Estimates, from a fitted model

Columns: ML-estimated forbidden gap [electron-volts]; ML-estimated average atomic volume [Å³]
Al0.65Ga0.35As, 2.2, 22.7
Ba2Dy0.98Nd0.02BiO6, 2.7, 15.86
FeHo0.8Eu0.2O3, 2.0, 11.47
AsOCl, 4.2, 21.5
Ge3Bi2.55In0.45O10.5, 3.7, 14.64
PtS3Si, 1.9, 20.6
Rb3Bi4Tc3O18, 2.6, 17.18
AgAlO6Si2, 5.1, 11.01
B0.29In0.71As, 0.58, 23.1
Y0.9In0.1CrO4 (I41/amd, tetragonal), 1.4, 13.28
BFe5O9, 2.4, 9.97
Ag3Na2Sb3Se7, 1.4, 25.5
Ca0.41Sr1.59ZnMoO6, 2.7, 12.39
Al0.1B0.9In3S6, 2.4, 22.1
BeTe2Zn, 2.7, 25.0
Ba(BTe2)2, 1.7, 29.7